* glassy SiO2-Sc2O3-Ta2O5-Al2O3 (molar ratio 62.1:23.4:10.3:4.1): ML-r2SCAN meta-GGA (remark: a learned potential made the glass) static dielectric constant ε_0 9.6
* glassy HfO2-Ta2O5-Al2O3 (molar ratio 85.7:8:6.3): ML-r2SCAN meta-GGA (remark: a learned potential made the glass) static dielectric constant ε_0 18.2
* glassy In2O3-Ga2O3-SnO2 (18.2 mol% Ga2O3 and 18.2 mol% SnO2, balance In2O3): ML-r2SCAN meta-GGA (remark: a learned potential made the glass) static dielectric constant ε_0 15.3
* glassy Te0.5Al0.33Ba0.17O1.17N0.33: ML-r2SCAN meta-GGA (remark: a learned potential made the glass) static dielectric constant ε_0 13.7